Surrogate-model predictions

1. MgCu2(110)/MgTe2(110) interface: estimated r²SCAN+rVV10 (remark: this method failed a lab check: work of separation) work of separation 1.91 J/m²
2. AuSn(10-11)/NaF(100) interface: estimated r²SCAN+rVV10 (remark: this method failed a lab check: work of separation) work of separation 0.37 J/m²
3. CoPt(100)/HoS(100) interface: estimated r²SCAN+rVV10 work of separation 2.72 J/m²
4. Pt3Si(11-1)/LiPd(10-11) interface: estimated r²SCAN+rVV10 work of separation 3.03 J/m²